Surrogate-model predictions

SrO(001) (rock salt type) with a TiAl(101) overlayer by ML-predicted r2SCAN+rVV10 (remark: this method failed a lab check: a work of adhesion's change between two substrates) => work of separation 1.06 J/m2
KCl(100) (Fm-3m) on a MoS2(0001) (P6_3/mmc) substrate by ML-predicted r2SCAN+rVV10 => work of separation 0.23 J/m2
TaNi3(010) (Pmmn) on a Na2PtO2(011) (Immm) substrate by ML-predicted r2SCAN+rVV10 (remark: this method failed a lab check: work of separation) => work of separation 1.21 J/m2
InGaSb2(100) (P-4m2) [zincblende (110)] on a CaO2(001) (I4/mmm) substrate by ML-predicted r2SCAN+rVV10 => work of separation 1.28 J/m2